Approximate values from a learned model for known or invented materials.

Calculations on NiBiAlSe4 [Cmc2_1] with ML-r2SCAN+rVV10 yield an energy gain of the FM state over the most stable alternative spin configuration of -34 meV per magnetic atom.
With ML-r2SCAN, we obtain for Co13Ga3 [Amm2] an energy gain of the FM state over the most stable alternative spin configuration of 66 meV per magnetic atom.
With ML-r2SCAN+U, we obtain for Ca7Cu8MgO16 [Fmm2] an energy gain of the FM state over the most stable alternative spin configuration of -86 meV per magnetic atom.
With ML-r2SCAN, we obtain for Er2Mo3O12 [Ia-3d] (remark: 4f moments left out) an energy gain of the FM state over the most stable alternative spin configuration of -1 meV per magnetic atom.